# Surrogate-model predictions for known or invented materials

Compound	Symmetry	Method	E_bind of the hole polaron [meV]
SnAg₂BaTe₄	#23	ML-DFT (r2SCAN)	9.7
GaAlTeS₂	#72	ML-DFT (r2SCAN)	41
Mo₆V₆CaNa₂Se₁₇	#1	ML-DFT (r2SCAN)	20.3
CdMgS₂	#26	ML-DFT (r2SCAN)	81
Sn₂Rb₂S₃	#15	ML-r2SCAN+rVV10 and r2SCAN	68
half-Heusler NiYSb	-	ML-DFT (r2SCAN)	3.2
SrBa₃Se₂S₂	#67	ML-r2SCAN+rVV10 and r2SCAN	76
ScNi₂BiO₆	#146	ML-DFT (r2SCAN)	232
Mg2HfO4	C2/m	ML-DFT (r2SCAN)	299
BiGeSe3	R-3	ML-r2SCAN+rVV10 and r2SCAN	20.9
MnLa₃SbSe₇	#173	ML-r2SCAN+rVV10 and r2SCAN	37
Sc2ThS5	P1	ML-DFT (r2SCAN)	60
Ag3RhHfO5	R3	ML-r2SCAN+rVV10 and r2SCAN	92
Tl₂SiSe₃	#2	ML-r2SCAN+rVV10 and r2SCAN	32
In2SbP	I-42d	ML-r2SCAN+rVV10 and r2SCAN	4.9
Al4RuS7O	P213	ML-DFT (r2SCAN)	78
Cu₂Al₃Rb₂Sb₂S₁₀	#12	ML-r2SCAN+rVV10 and r2SCAN	83
BaSiN₂	#64	ML-DFT (r2SCAN)	142
CoSi₃P₃	#4	ML-DFT (r2SCAN)	7.8
BaSrBiSbO6	C2/c	ML-DFT (r2SCAN)	174
Be6Si3Se8S4	P21/m	ML-r2SCAN+rVV10 and r2SCAN	45
GaCa₃CNF₂	#62	ML-DFT (r2SCAN)	157
ZnCdS₂	#33	ML-DFT (r2SCAN)	51
YScTe3	Ama2	ML-r2SCAN+rVV10 and r2SCAN	18.2